ML-r²SCAN+rVV10 with HSE06 band edges gives the Hf (10-10)/monolayer MoTe2 junction (remark: this method failed a lab check) an n-type barrier height of 0.73 eV.